Estimated by a model fitted to DFT

ML-predicted r2SCAN+rVV10 gives P63/mmc BN(0001) on Fm-3m PbTe(100) a work of interfacial separation of 0.31 J m-2. ML-predicted r2SCAN+rVV10 gives Pm-3m LuMg(110) on P-6m2 ZrTe(10-10) a work of interfacial separation of 1.61 J m-2. ML-predicted r2SCAN+rVV10 gives a film of rhombohedral Al2O3(11-23) on cubic Ar(100) a work of interfacial separation of 0.18 J m-2. ML-predicted r2SCAN+rVV10 predicts that Fm-3m TbN(100) on F-43m BAs(100) has a work of interfacial separation of 2.5 J m-2. ML-predicted r2SCAN+rVV10 gives a film of orthorhombic Cu2CdGeS4(010) on cubic Ar(111) a work of interfacial separation of 0.15 J m-2. ML-predicted r2SCAN+rVV10 gives a film of cubic SrTl(100) on tetragonal SrHBr(001) (remark: this method failed a lab check: work of separation) a work of interfacial separation of 0.41 J m-2. ML-predicted r2SCAN+rVV10 predicts that P6/mmm ThNi2(10-10) on I41/amd Sn(100) has a work of interfacial separation of 2.97 J m-2. ML-predicted r2SCAN+rVV10 gives a film of cubic LaSe(100) on rhombohedral Ga2O3(10-11) (remark: this method failed a lab check: work of separation) a work of interfacial separation of 2.18 J m-2. ML-predicted r2SCAN+rVV10 predicts that a film of monoclinic GdTaO4(001) on rhombohedral LaAlO3(10-14) has a work of interfacial separation of 1.7 J m-2. ML-predicted r2SCAN+rVV10 gives Fd-3m NdMg2(111) on P-4m2 AlInAs2(100) [zincblende (110)] (remark: this method failed a lab check: work of separation) a work of interfacial separation of 1.89 J m-2. ML-predicted r2SCAN+rVV10 predicts that a film of hexagonal Ti2GaN(0001) on orthorhombic ZnO2H2(001) (remark: this method failed a lab check: work of separation) has a work of interfacial separation of 3.05 J m-2. ML-predicted r2SCAN+rVV10 predicts that CuPd(110) bonded to WSi2(110) (remark: this method has passed no lab check, and failed one on pairs that react) has a work of separation (WoS) of 3.88 J m-2. ML-predicted r2SCAN+rVV10 gives Pnnm PtO2(010) on Fm-3m MnS(100) a work of interfacial separation of 1.63 J m-2. ML-predicted r2SCAN+rVV10 gives a film of orthorhombic MoO3(100) on orthorhombic Gd3NbO7(010) a work of interfacial separation of 1.4 J m-2. ML-predicted r2SCAN+rVV10 predicts that I4/m CsAgO(110) on R-3m Ba3V2O8(01-15) has a work of interfacial separation of 0.46 J m-2. ML-predicted r2SCAN+rVV10 predicts that a film of hexagonal Cr2AlC(0001) on rhombohedral ZnSnF6(01-12) (remark: this method failed a lab check: work of separation) has a work of interfacial separation of 1.02 J m-2. ML-predicted r2SCAN+rVV10 predicts that a film of orthorhombic HfSi2(010) on cubic Mo3Ge(100) has a work of interfacial separation of 4.85 J m-2. ML-predicted r2SCAN+rVV10 gives a film of hexagonal Pm(0001) on cubic Co2MnSn(111) a work of interfacial separation of 3.7 J m-2. ML-predicted r2SCAN+rVV10 gives Pm-3n V3Sb(110) on Pnma LaYO3(001) (remark: this method failed a lab check: work of separation) a work of interfacial separation of 2.45 J m-2. ML-predicted r2SCAN+rVV10 gives Fd-3m MgCu2(111) on P-3m1 TiSe2(0001) a work of interfacial separation of 1.24 J m-2. ML-predicted r2SCAN+rVV10 gives a film of cubic Ca(111) on cubic Ti3AlN(100) a work of interfacial separation of 1.52 J m-2. ML-predicted r2SCAN+rVV10 predicts that a film of trigonal ZrS2(0001) on hexagonal LiO(0001) has a work of interfacial separation of 0.59 J m-2. ML-predicted r2SCAN+rVV10 predicts that Pm-3m HoTl(110) on Pmc21 AlGaN2(110) [wurtzite (10-10)] (remark: this method failed a lab check: work of separation) has a work of interfacial separation of 2.38 J m-2. ML-predicted r2SCAN+rVV10 predicts that a film of hexagonal Nb2GaC(0001) on hexagonal MoP(10-11) has a work of interfacial separation of 4.53 J m-2.